Surrogate-model predictions

| formula | symmetry | case | method | result |
|---|---|---|---|---|
| 3C-SiC | - | C-site In with an adjacent C vacancy, q = +1 | ML-r2SCAN | migration enthalpy 5.77 eV |
| MgO | Fm-3m | -1 state of vacancy-assisted Fe on Mg sites (with V_Mg), rock-salt | ML-predicted r2SCAN | hopping barrier for long-range diffusion 2.25 eV |